# Surrogate-model predictions

Cs5Mn5Cu6Se4S6 in C2/m | ML-HSE06 hybrid DFT | predicted smallest same-k valence-to-conduction gap with SOC: 2.0 eV
Cu2NbO4F in P4/nmm | ML-r2SCAN meta-GGA | predicted smallest same-k valence-to-conduction gap with SOC: 1.1 eV
YWN3 in R3c | ML-HSE06 hybrid DFT | predicted smallest same-k valence-to-conduction gap with SOC: 2.4 eV
Ca2InTaO6 in Cc | ML-HSE06 hybrid DFT | predicted smallest same-k valence-to-conduction gap with SOC: 5.5 eV